Machine-learning estimates, not calculations

ML-estimated r2SCAN+rVV10 predicts that Pm-3m LaZn(111) on P21/c Pt5Se4(001) has an interfacial work of separation of 2.34 J m⁻².